## Cs2PaF7 (space group C2/c)
ML-DFT (r2SCAN) results
estimated Eg: 4.60 eV

## Ca2Cr3O8 (space group P6_3)
ML-hybrid DFT (HSE06) results
electronic dielectric constant: 4.67

## La2Se(HfN2)2 (space group C2/c), (20-1) slab, from the bulk band edges
ML-DFT (r2SCAN) results
ionisation energy: 4.35 eV

## BaBH·3H2O (space group P2_1/c)
ML-r²SCAN+rVV10 results
electron effective mass m*: 1.07 m_0

## CaIn2O4 (space group Fd-3m), Sn_In
ML-r²SCAN with HSE06 band edges results
remark: further charges may be stable
(+/0) thermodynamic transition level above the valence band edge: 3.53 eV

## CaGeP2 (space group Pna2_1), (100) slab
ML-DFT (r2SCAN) results
ionisation energy: 4.31 eV

## La6Sc3Zn7Ga2Ag (space group Imma)
ML-DFT (r2SCAN) results
shear elastic modulus: 28.9 GPa

## Ga2Ge2O7 (space group C2/m)
ML-DFT (r2SCAN) results
effective mass of holes: 3.5 m_0

## P6/mmm LaGa2 (10-11)/F-43m InP (100)
ML-r²SCAN+rVV10 with HSE06 band edges results
remark: this method failed a lab check
electron barrier height: 0.39 eV

## NaCs3B4C4 (space group P-3m1), (0001) surface
ML-r²SCAN+rVV10 results
E_surf: 0.18 J m-2

## O solute in hcp Co at 600 K
ML-DFT (r2SCAN) results
intergranular segregation free energy: -0.89 eV

## YCrO3 (space group P-3m1)
ML-DFT (r2SCAN) results
shear elastic modulus: 92 GPa

## Hf7Ni8Sn4Sb4 (space group I-4m2), H_i
ML-hybrid DFT (HSE06) results
remark: further charges may be stable
(+/0) thermodynamic transition level above the valence band edge: 0.55 eV

## amorphous Al42Ti28C20B10 oxide
ML-r²SCAN+rVV10 results
remark: a learned potential made the glass
energy of formation from the elements: -2.96 eV/atom

## Y2FeSeO6 (space group P2_1/c), (10-1) slab, from the bulk band edges
ML-r²SCAN+U results
ionisation energy: 4.84 eV

## amorphous HfO2–SiO2–MgO–Al2O3 (43.9 mol% HfO2, 41.8 mol% SiO2, 12.2 mol% MgO, 2 mol% Al2O3)
ML-DFT (r2SCAN) results
remark: a learned potential made the glass
DC dielectric constant: 10.1